Estimated by a model fitted to DFT

Calculations on the Ru interstitial, q = +2 in ZrO2 [P42/nmc] (tetragonal) with ML-estimated r2SCAN yield a diffusion barrier of 2.44 eV. Calculations on substitutional P on the O sublattice diffusing with a O vacancy in the +3 charge state in Al2O3 [R-3c] (corundum) with ML-predicted r2SCAN yield a rate-limiting migration barrier of 2.38 eV.